Surrogate-model predictions

Formula; Theory; Remark; Result
Pt(001)/ilmenite-structured MgTiO₃(0001); ML-estimated r²SCAN+rVV10; this method failed a lab check: a work of adhesion's change between two substrates; interfacial cleavage energy 1.1 J/m^2
Th(100)/ScB₂(112̄0); ML-estimated r²SCAN+rVV10; -; work of separation (WoS) 3.4 J/m^2
Gd₃NbO₇(100)/Cs₂PtCl₆(100); ML-estimated r²SCAN+rVV10; -; work of separation (WoS) 1.1 J/m^2
TaN(101̄0) [P6̄m2]/CaCl₂(110); ML-estimated r²SCAN+rVV10; this method failed a lab check: work of separation; work of separation (WoS) 0.2 J/m^2
PtCoO₂(011̄2)/In(101); ML-estimated r²SCAN+rVV10; -; work of separation (WoS) 1.7 J/m^2
MgAg(110)/LaMg₃(111); ML-estimated r²SCAN+rVV10; -; work of separation (WoS) 1.8 J/m^2
Nb₃Al₂C(100)/BaSnF₆(011̄2); ML-estimated r²SCAN+rVV10; this method failed a lab check: work of separation; work of separation (WoS) 1.4 J/m^2
P63/mmc Mo2GaC(10-12) on P63/mmc Os(10-10); ML-estimated r²SCAN+rVV10; -; work of separation (WoS) 4.3 J/m^2
Li(110)/Bi₂O₂Se(103); ML-estimated r²SCAN+rVV10; this method failed a lab check: work of separation; work of separation (WoS) 1.7 J/m^2
PdTe(101̄0)/CaTiO₃(010); ML-estimated r²SCAN+rVV10; this method failed a lab check: work of separation; work of separation (WoS) 0.5 J/m^2
La(001) on VN(110) (rock salt structure); ML-estimated r²SCAN+rVV10; this method has passed no lab check, and failed one on pairs that react; interfacial cleavage energy 3 J/m^2
Co₂B(110)/Li₂Se(111); ML-estimated r²SCAN+rVV10; this method failed a lab check: work of separation; work of separation (WoS) 1.7 J/m^2
Cmcm TiSi2(010) on P-62m Pt2Ge(10-10); ML-estimated r²SCAN+rVV10; -; work of separation (WoS) 3.7 J/m^2
TmMg(100)/Sn(100); ML-estimated r²SCAN+rVV10; -; work of separation (WoS) 2.5 J/m^2
Zr(0001)/rock salt-structured ZrC(001); ML-estimated r²SCAN+rVV10; this method has passed no lab check, and failed one on pairs that react; interfacial cleavage energy 3 J/m^2
CaSnF₆(011̄2)/BiTaO₄(010); ML-estimated r²SCAN+rVV10; -; work of separation (WoS) 0.2 J/m^2
Pm-3m MgAu(111) on Pbca PdS2(001); ML-estimated r²SCAN+rVV10; this method failed a lab check: work of separation; work of separation (WoS) 0.9 J/m^2
NaHoS₂(101̄4)/KCl(100); ML-estimated r²SCAN+rVV10; -; work of separation (WoS) 0.3 J/m^2
ZrPtGe(100)/ZrSi(010); ML-estimated r²SCAN+rVV10; -; work of separation (WoS) 3.1 J/m^2
ScBO₃(101̄4)/MgWO₄(010); ML-estimated r²SCAN+rVV10; -; work of separation (WoS) 0.8 J/m^2
PbF₄(001)/Zn₂SnO₄(001) [spinel (100)]; ML-estimated r²SCAN+rVV10; -; work of separation (WoS) 1 J/m^2
CoGe(001)/LaRh₂(100); ML-estimated r²SCAN+rVV10; -; work of separation (WoS) 3.3 J/m^2
Pm-3n Mo3Ga(100) on R-3 Mo3Te4(10-11); ML-estimated r²SCAN+rVV10; -; work of separation (WoS) 2.4 J/m^2
Mo₃Te₄(101̄1)/Nb₅Se₄(110); ML-estimated r²SCAN+rVV10; -; work of separation (WoS) 0.9 J/m^2
tetragonal GeO₂(100)/tetragonal ZrO₂(001); ML-estimated r²SCAN+rVV10; -; work of separation (WoS) 0.6 J/m^2
Al(110)/TlInTe₂(100); ML-estimated r²SCAN+rVV10; this method failed a lab check: work of separation; work of separation (WoS) 0.4 J/m^2
ZrPtGe(001)/MoSi₂(001); ML-estimated r²SCAN+rVV10; -; work of separation (WoS) 3.3 J/m^2
Cu(100)/NaHF₂(011̄2); ML-estimated r²SCAN+rVV10; this method failed a lab check: work of separation; work of separation (WoS) 0.4 J/m^2
Fm-3m Co2FeAl(110) on Fd-3m ZnGa2O4(110); ML-estimated r²SCAN+rVV10; this method failed a lab check: work of separation; work of separation (WoS) 1.8 J/m^2
W₅Si₃(100)/fcc Co(111); ML-estimated r²SCAN+rVV10; -; work of separation (WoS) 3 J/m^2
Cu₂SiS₃(010)/ferroelectric orthorhombic HfO₂(110); ML-estimated r²SCAN+rVV10; -; work of separation (WoS) 1.8 J/m^2
NiF₂(110)/Ba₂ZnBi₂(110); ML-estimated r²SCAN+rVV10; -; work of separation (WoS) 0.8 J/m^2